* Ag2In2TeS3(2 0 1) slab (#5): ML-r2SCAN+rVV10 surface formation energy 0.50 J/m2
* Rh (Fm-3m), dilute Cu solute: ML-r2SCAN dissolution energy from the elemental solute 0.30 eV
* interface of InP with MgTe (substrate: GaSb(001)): ML-HSE06+SOC (remark: this method failed a lab check) conduction band lineup (MgTe measured from InP) 1.43 eV
* non-crystalline Ta$_{16}$Zr$_{11.7}$Ge$_{3.1}$O$_{69.3}$: ML-r2SCAN+rVV10 (remark: a learned potential made the glass) Young modulus 103 GPa
* TlPu(SO4)2 (P-1): ML-r2SCAN electron band mass 27.5 m_0
* amorphous Mg74Se26 oxynitride with 34% N: an ML model of a learned potential ρ_mass 3.40 g/cm^3
* BaAlPbH (#156): ML-r2SCAN directionally averaged lattice thermal conductivity κl at 300 K for a monoisotopic composition (Peierls–Boltzmann equation, r2SCAN) 5.8 W/(m·K)
* Ca2TiSnSi2O10 (#2), Y-for-Ca substitution: ML-HSE06 (remark: further charges may be stable) charge-state transition level (1+/0) referenced to the VBM 3.91 eV
* LiAgSiTe3 (#12), Ag vacancy: an ML model of the study of a defect (r2SCAN+rVV10, against HSE06's band edges, with one trapped carrier's self-interaction removed) (remark: further charges may be stable) E_form (mid-gap Fermi level, growth conditions favoring the defect) 0.19 eV
* Mg5(BO3)3F (#62), Cl-for-O substitution: ML-HSE06 (remark: further charges may be stable) charge-state transition level (1+/0) referenced to the VBM 5.32 eV
* In0.5Ga0.5As/GaAs on In0.25Al0.75P(001): ML-HSE06+SOC (remark: this method failed a lab check) valence band lineup (In0.5Ga0.5As measured from GaAs) 0.20 eV
* two-layer ZrTeSe4: ML-r2SCAN+rVV10 (remark: this method failed a lab check) work of separation 0.274 J/m2